Estimates for ideal, clean interfaces

Crystal; Functional; Remark; Work of separation [J/m²]
cubic ZnCr2O4 (100) grown on orthorhombic SrZrO3 (010); ML-r²SCAN+rVV10; -; 2.29
monoclinic CuAl (11-2) grown on hexagonal ScB2 (10-11); ML-r²SCAN+rVV10; -; 3.09
Im-3m V(110) on P63/mcm Ti5Si3(0001); ML-r²SCAN+rVV10; -; 4.48
Cmcm YGe(001) on P63/mmc LiO(0001); ML-r²SCAN+rVV10; this method failed a lab check: work of separation; 4.66